Chapter 3 focuses on Ce3B2Br3O6, with an ML-estimated bulk modulus of 68 GPa. Chapter 3 focuses on Mn₄SiTe₄H₁₂O₂₂, with an ML-estimated bulk modulus of 50 GPa.